Estimates, from a fitted model

For each compound: ML-estimated Young modulus [GPa]; ML-estimated θ_D [K]; ML-estimated rigidity modulus [GPa]
Rh0.9Lu0.1, 295 393 115
MoTiMn (space group Im-3m), 190 402 69
HfN0.1964C0.7856, 468 543 202
Ta0.1Nb0.9C0.994, 483 758 206
TiN0.882O0.098, 425 792 172
SnTe0.1O1.9, 215 480 83
GdMgO3, 206 497 84
Fe3C2, 252 545 99